ML-r2SCAN+rVV10 predicts that the Pd(111)/anti-CdI2-type Ta2C(01−11) interface (remark: this method failed a lab check) has a work of separation of 4.45 J/m².
ML-r2SCAN+rVV10 predicts that Os(0001) on B2O3(01−11) (trigonal boria structure) (remark: this method failed a lab check) has a work of separation of 0.54 J/m².
ML-r2SCAN+rVV10 gives the Ni(111)/Re-terminated rhenium diboride-type ReB2(0001) interface (remark: this method failed a lab check) a work of separation of 5.14 J/m².
ML-r2SCAN+rVV10 predicts that the Ag(111)/B-terminated CuAl2-type Ta2B(001) interface (remark: this method failed a lab check) has a work of separation of 2.62 J/m².
ML-r2SCAN+rVV10 predicts that the Pb(111)/antifluorite-type Na2O(110) interface (remark: this method failed a lab check) has a work of separation of 0.73 J/m².
ML-r2SCAN+rVV10 predicts that the Pd(111)/Fe2P-type Pd2Si(0001) interface (remark: this method failed a lab check) has a work of separation of 3.45 J/m².
ML-r2SCAN+rVV10 gives NiAl(110) on ZrSiO4(100) (zircon structure) (remark: this method failed a lab check) a work of separation of 0.86 J/m².
ML-r2SCAN+rVV10 predicts that the V(110)/C-terminated antiperovskite-type Ti3AlC(111) interface (remark: this method failed a lab check) has a work of separation of 5.59 J/m².